Estimated by a model fitted to DFT

bixbyite In2O3, +1 state of the H interstitial; ML-r2SCAN; diffusion barrier 0.96 eV
AlN (P63mc), phosphorus migration by the vacancy mechanism, wurtzite, on Al's site, paired with a vacancy of Al, charge -1; estimated r2SCAN; activation energy for migration 3.61 eV
Sc2O3, 0 state of the interstitial W atom, bixbyite; ML-estimated r2SCAN; migration energy 2.12 eV
bixbyite Y2O3, Si(O) diffusing via V(O) carrying total charge +2; surrogate HSE06; migration barrier 2.11 eV
BeO, 0 state of Ge on interstitial sites, wurtzite; ML-predicted HSE06; migration barrier 0.86 eV
zinc-blende ZnSe, interstitial Ga atom, q = +1; surrogate r2SCAN; migration energy 0.92 eV
fcc Ag, In_Ag–V_Ag complex; surrogate r2SCAN; energy barrier for diffusion (excluding formation) 0.68 eV
BAs (F-43m), interstitial antimony diffusion, zinc-blende, charge +3; ML-predicted HSE06; energy barrier for diffusion (excluding formation) 2.66 eV
indium phosphide, interstitial vanadium diffusion, charge state +3; ML-estimated DFT (r2SCAN); migration barrier 1.43 eV
4H-SiC, interstitially diffusing Cu carrying total charge +2; ML-r2SCAN; hopping barrier for long-range diffusion 1.72 eV
ZnS, +1 state of Ru_int, zinc-blende; surrogate HSE06; migration barrier 0.84 eV
Si, 0 state of the W_Si–V_Si complex, diamond-cubic; ML-estimated r2SCAN; migration barrier 2.26 eV
orthorhombic YF3, Cu interstitial in charge state 0; surrogate r2SCAN; migration barrier 0.65 eV
Al2O3 (R-3c), +2 state of Mn_int, corundum; ML-HSE06; migration barrier 3.46 eV
quartz-type GeO2, interstitial Se atoms [+2]; ML-r2SCAN; migration enthalpy 1.04 eV
CaF2 (Fm-3m), interstitial N diffusion, fluorite-type, charge -3; ML-predicted r2SCAN; migration barrier 1.33 eV